Machine-learning estimates, not calculations

trigonal dititanium oxide (0001) grown on tetragonal Ta$_2$Ni(211)
functional: ML-estimated r2SCAN+rVV10
separation work: 4.9 J/m^2

Pm-3n V3Sb(100) on Fm-3m Ni(110)
functional: ML-estimated r2SCAN+rVV10
separation work: 4.6 J/m^2